Learned estimates of DFT results for possibly hypothetical materials

The neutral v$_{\mathrm{Te}}$ defect in CuNaTe (I4/mmm, #139) (at the Te-rich extreme) was studied in ML-r²SCAN, where its defect formation energy equals 2.80 eV.
Within ML-r2SCAN+rVV10 with HSE06 band edges, the interface between Mo (110) and orthorhombic perovskite-structured LaGaO$_3$ (120) is found to have an n-SBH of 1.95 eV.
Within ML-r2SCAN+rVV10 with HSE06 band edges, the Li$_{\mathrm{Al}}$ defect in AlIn$_3$As$_4$ (P$\bar{4}$3m, #215) (at the chemical potential limit most favorable to the defect) (remark: further charges may be stable) is found to have a formation energy with the Fermi level at midgap of 1.29 eV.
V$_3$Sn/α-Ga$_2$O$_3$ (0001) was studied in ML-r²SCAN, where its interfacial energy equals -0.44 J/m2.
Within ML-HSE06 + SOC, In$_x$Al$_{1-x}$Sb (x = 0.5)/In$_x$Ga$_{1-x}$Sb (x = 0.5) (substrate: InP(001)) (remark: this method failed a lab check) is found to have a conduction band offset (In$_{0.5}$Ga$_{0.5}$Sb relative to In$_{0.5}$Al$_{0.5}$Sb) of -0.23 eV.
Within an ML model of a dielectric-dependent hybrid + SOC, β-Al0.5In0.25Ga1.25O3/β-Al1.25In0.25Ga0.5O3 on β-AlGaO3(010) (remark: this method failed a lab check) is found to have a conduction band offset (β-Al$_{1.25}$In$_{0.25}$Ga$_{0.5}$O$_3$ relative to β-Al$_{0.5}$In$_{0.25}$Ga$_{1.25}$O$_3$) of 0.55 eV.
Within ML-r²SCAN, the (211) facet of TiPtCa$_2$O$_6$ (Fm$\bar{3}$m, #225) is found to have an IP of 5.53 eV.
Within ML-r²SCAN, Ge$_2$P$_2$Se$_6$ (P3, #143) is found to have a clamped-ion permittivity ε$_∞$ computed with the r2SCAN functional of 7.55.